The numbers that follow are not calculations or measurements: all are machine-learned estimates of what the specified method would give. Some random noise has been added.

Within ML-estimated HSE06 hybrid DFT, the binding energy (positive if they attract) (between neutral defects) for an iron–iron defect pair (Fe_i–Fe_i) in cubic AsB (F-43m, No. 216) comes to about 1.1 eV.
If ML-estimated HSE06 hybrid DFT is used for a N substitutional on O next to the O self-interstitial (N_{O}–O_{i}) in α-stannous oxide, the resulting pair binding energy (isolated defects minus complex) for neutral pair from neutral constituents is 0.38 eV.
This section concerns As$_\text{Mg}$–Bi$_\text{Mg}$ in magnesia, whose binding energy (positive if they attract) (between neutral defects) in ML-estimated HSE06 hybrid DFT is about 1.10 eV.
The table lists the ML-estimated HSE06 hybrid DFT E_bind for neutral defects (energy cost of separating the pair) for the Cu_{i}–H_{O} complex in Si2N2O (Cmc21) as 2.3 eV.
When an Al interstitial defect paired with a Ru interstitial defect (Alᵢ–Ruᵢ) in zinc-blende gallium antimonide (#216) is treated with ML-estimated HSE06 hybrid DFT, the pair binding energy (neutral defects, > 0 is attractive) is about 2.2 eV.
The ML-estimated HSE06 hybrid DFT value of the E_bind (neutral defects, positive if bound) for the P-Ru pair (P_{Si}–Ruᵢ) in sinoite (disilicon dinitride oxide) is 2.3 eV.
The ML-estimated HSE06 hybrid DFT prediction for the complex binding energy (neutral defects, > 0 is attractive) of a N atom occupying a Se lattice site paired with a P atom occupying a Se lattice site in 2H-WSe2 (No. 194) is -0.02 eV.
The binding energy Eb for neutral defects (> 0 is attractive) obtained with ML-estimated HSE06 hybrid DFT for the S–Sc complex (S_Te–Sc_Cd) in CdTe (cadmium(II) telluride) is about 0.6 eV.
Here the complex binding energy (neutral pair from neutral constituents, energy released on pairing) for the cobalt-palladium pair (Co_B–Pd_i) in c-BN is given by ML-estimated HSE06 hybrid DFT as 2.74 eV.
Note on a defect pair of a Mo atom occupying a Ga lattice site and an interstitial H atom (Mo<sub>Ga</sub>–H<sub>i</sub>) in zincblende GaP: pairing energy (neutral defects, positive if bound) with ML-estimated HSE06 hybrid DFT is 1.0 eV.
Property: defect-pair binding energy (all species neutral, positive for attraction); system: a single Re atom replacing W immediately neighbouring As on the S sublattice in ML WS2; ML-estimated HSE06 hybrid DFT value: about 1.5 eV.
Q: What is the ML-estimated HSE06 hybrid DFT neutral-state binding energy for the nearest-neighbour pair of a single Ru adatom and Re occupying one Te site in ML MoTe2? A: 1.3 eV.
